ML WSi2N4/niobium carbide (100) interface | ML-r²SCAN+rVV10 | Wad (unrelaxed): 0.43 J m-2
ML bismuth selenide/aluminum(100) interface | ML-r²SCAN+rVV10 | Wad (unrelaxed): 0.55 J m-2
ML tin diselenide/tantalum nitride (100) interface | ML-r²SCAN+rVV10 | Wad (unrelaxed): 3.64 J m-2
ML WSi2N4/zirconium(0001) interface | ML-r²SCAN+rVV10 | Wad (unrelaxed): 0.79 J m-2
ML bismuth oxyiodide/thallium(10-10) interface | ML-r²SCAN+rVV10 | Wad (unrelaxed): 0.32 J m-2
ML germanium selenide/titanium(0001) interface | ML-r²SCAN+rVV10 | Wad (unrelaxed): 5.00 J m-2
ML tin monoxide/platinum(110) interface | ML-r²SCAN+rVV10 | Wad (unrelaxed): 2.98 J m-2
ML titanium trisulfide/nickel disilicide (111) interface | ML-r²SCAN+rVV10 | Wad (unrelaxed): 0.62 J m-2
ML h-BN/niobium diselenide interface | ML-r²SCAN+rVV10 | Wad (unrelaxed): 0.27 J m-2
ML MoSSe (S side down)/indium(001) interface | ML-r²SCAN+rVV10 | Wad (unrelaxed): 0.45 J m-2
ML bismuth telluride/ruthenium(11-20) interface | ML-r²SCAN+rVV10 | Wad (unrelaxed): 4.07 J m-2
ML tin diselenide/niobium nitride (100) interface | ML-r²SCAN+rVV10 | Wad (unrelaxed): 2.34 J m-2
monolayer PtSe2 on HfSiS | ML-r²SCAN+rVV10 | Wad (unrelaxed): 0.30 J m-2
ML phosphorene/copper(110) interface | ML-r²SCAN+rVV10 | Wad (unrelaxed): 1.67 J m-2
ML MoSi2N4/rhodium ditelluride interface | ML-r²SCAN+rVV10 | Wad (unrelaxed): 0.29 J m-2
ML germanium monosulfide/iridium(111) interface | ML-r²SCAN+rVV10 | Wad (unrelaxed): 2.16 J m-2